Pnma MoO3(100) on P63/mmc Dy(0001), fit 4 / ML-r2SCAN+rVV10 (remark: this method failed a lab check) / work per unit area to separate the interface into two free surfaces: 4.99 J/m2